Surrogate-model predictions

* HfO2 (Pca21), Al on Hf's site next to Fe on Hf's site: ML-predicted HSE binding energy E_b (Fermi level at the host's own trapped hole's level, positive means attraction) 0.38 eV
* 4H-SiC, Te-Cl pair (Te_Si–Cl_C): estimated HSE binding energy E_b ((Cl_C–Te_Si)⁻ formed from Cl_C⁻ + Te_Si⁰, positive means attraction) 1.5 eV
* InP, K-Li pair (K_i–Li_In): ML-HSE binding energy E_b (neutral defects, positive means attraction) 1.89 eV
* corundum (Al2O3), F-Y pair (F_i–Y_Al): ML-predicted HSE binding energy E_b (neutral defects, positive means attraction) 0.72 eV